Machine-learning estimates, not calculations

According to ML-estimated r2SCAN, Co hopping between interstitial positions in S1 Zn1 (space group F-43m) (zinc-blende, q = +2) has a migration barrier of 0.52 eV.
According to surrogate r2SCAN, P migration by the vacancy mechanism in AlAs (space group F-43m) (zinc-blende, on As's site, paired with a vacancy of As, charge -3) has a migration barrier of 2.78 eV.
At the surrogate r2SCAN level, Mo hopping between interstitial positions in Ga1 N1 (space group P6₃mc) (wurtzite, q = +1) shows a migration barrier of 1.26 eV.
According to estimated r2SCAN, H hopping between interstitial positions in Ni1 Si1 (space group Pnma) (orthorhombic) has a migration barrier of 0.51 eV.
At the ML-predicted r2SCAN level, diffusion of the Ti_Ga-v_Ga complex in Ga1 Sb1 (space group F-43m) (zinc-blende, q = 0) shows a migration barrier of 1.69 eV.
At the estimated r2SCAN level, diffusion of the C_O-v_O complex in Ga2 O3 (space group C2/m) (β-phase, q = -2) shows a migration barrier of 3.57 eV.
At the surrogate r2SCAN level, diffusion of the Al_N-v_N complex in N1 Ti1 (space group Fm-3m) (rock-salt) shows a migration barrier of 4.07 eV.
At the ML-predicted r2SCAN level, Hf hopping between interstitial positions in ordered In₀.₅Ga₀.₅As (space group P-4m2) (ordered zinc-blende, q = +4) shows a migration barrier of 1.56 eV.
At the ML-predicted r2SCAN level, Ti hopping between interstitial positions in Cu2 O1 (space group Pn-3m) (cuprite, q = +2) shows a migration barrier of 0.89 eV.
According to ML-estimated r2SCAN, diffusion of the Al_N-v_N complex in N1 Ta1 (space group P-6m2) (WC-type) has a migration barrier of 5.15 eV.
At the ML-predicted HSE06 level, H migration by the interstitial mechanism in ZnO (space group P63mc) (wurtzite, charge -1) shows a migration barrier of 1.02 eV.
At the ML-r2SCAN level, Na migration by the interstitial mechanism in LiTaO3 (space group R3c) (rhombohedral, charge +1) shows a migration barrier of 1.56 eV.
According to ML-HSE06, diffusion of the Sr_Cd-v_Cd complex in Cd1 Te1 (space group F-43m) (zinc-blende, q = -2) has a migration barrier of 1.66 eV.
At the ML-r2SCAN level, K hopping between interstitial positions in O2 Sn1 (space group P4₂/mnm) (rutile, q = +1) shows a migration barrier of 0.42 eV.
At the surrogate r2SCAN level, Fe hopping between interstitial positions in O4 Si1 Zr1 (space group I4₁/amd) (zircon-type, q = +1) shows a migration barrier of 0.41 eV.
According to ML-predicted r2SCAN, diffusion of the As_Co-v_Co complex in Co1 Si2 (space group Fm-3m) (fluorite-type) has a migration barrier of 2.86 eV.
According to ML-estimated r2SCAN, diffusion of the I_C-v_C complex in C1 Si1 (space group F-43m) (3C, q = +1) has a migration barrier of 5.62 eV.
At the estimated r2SCAN level, Hf migration by the vacancy mechanism in CaF2 (space group Fm-3m) (fluorite-type, on Ca's site, paired with a vacancy of Ca, charge 0) shows a migration barrier of 2.92 eV.
At the estimated HSE06 level, I hopping between interstitial positions in ordered Si₀.₅Ge₀.₅ (space group F-43m) (ordered zinc-blende, q = -1) shows a migration barrier of 1.42 eV.
According to ML-predicted r2SCAN, diffusion of the Lu_La-v_La complex in La2 O3 (space group P-3m1) (hexagonal, q = -3) has a migration barrier of 1.97 eV.
According to surrogate r2SCAN, As migration by the interstitial mechanism in YOF (space group R-3m) (rhombohedral, charge -1) has a migration barrier of 1.2 eV.
At the estimated r2SCAN level, Be hopping between interstitial positions in Al5 O12 Y3 (space group Ia-3d) (garnet, q = +2) shows a migration barrier of 0.9 eV.
According to ML-r2SCAN, Mg migration by the interstitial mechanism in ZnTe (space group F-43m) (zinc-blende, charge +2) has a migration barrier of 0.75 eV.
According to ML-estimated HSE06, Ta hopping between interstitial positions in As1 Ga1 (space group F-43m) (zinc-blende, q = +3) has a migration barrier of 1.74 eV.